Estimates for ideal, clean interfaces

## CsCl-type NdZn(100)/rhombohedral Bi2Te2S(0001) interface
ML-estimated r2SCAN+rVV10 results
remark: this method failed a lab check: work of separation
work of interfacial separation: 1.84 J m-2

## monoclinic Ni3Sn4(20-1)/hexagonal cobalt(0001) interface
ML-estimated r2SCAN+rVV10 results
work of interfacial separation: 3.01 J m-2